Crystal; Space group; Case; Functional; Remark; Result
amorphous Ge46S28Te15Si11; -; -; ML-r²SCAN+rVV10; a learned potential made the glass; formation energy per atom -0.11 eV per atom
CsTiIO6; C2; -; ML-r²SCAN+rVV10; -; shear modulus of elasticity 24.2 GPa
Ni2 Ta3; I4/mmm, no. 139; -; ML-r2SCAN; -; plasma energy 4.72 eV
Gd2PdO5; Pnma; (210) surface, from the bulk band edges; ML-r2SCAN; -; IP 5.84 eV
Pnma SrRuO3(100) on F-43m ZrCoBi(110); -; -; ML-r²SCAN+rVV10 with HSE06 band edges; this method failed a lab check; Φ_Bn 0.79 eV
Al16 V7 Zr6; Fm-3m, no. 225; (331) surface; ML-r2SCAN; -; surface formation energy 2.01 J/m2
Ac1 Br1 N2 Si1; P21/m, no. 11; -; ML-r2SCAN; -; m_h 1.62 m₀
Ag2 Se3 Si1; Imm2, no. 44; Mg_Si center, in the growth that favours it most; ML-r²SCAN+rVV10 with HSE06 band edges; further charges may be stable; defect formation energy at mid-gap 0.86 eV
amorphous Mg59Y41 oxide; -; -; ML-r²SCAN+rVV10; a learned potential made the glass; Young modulus 116 GPa
ZnFe2GeN4; Pc; (10-1) surface; ML-r2SCAN; -; IP 4.84 eV
cubic ZnS(110)/NaNO3(10-11); -; -; ML-r²SCAN+rVV10; this method failed a lab check; W_sep 0.32 J/m2
junction between NaSbO3 and Y0.5La0.5ScO3 (substrate: LSAT(001)); -; -; an ML model of a dielectric-dependent hybrid + SOC; this method failed a lab check; valence-band edge of NaSbO3 above that of La0.5Y0.5ScO3 -1.01 eV